compound & space group & theory & interband ε2 (2 eV) \\
\hline
trigonal Mg$_{4}$Ti$_{5}$Al$_{3}$Cu$_{12}$Rh$_{6}$ & P3m1, no. 156 & ML-r2SCAN meta-GGA & 21.7 \\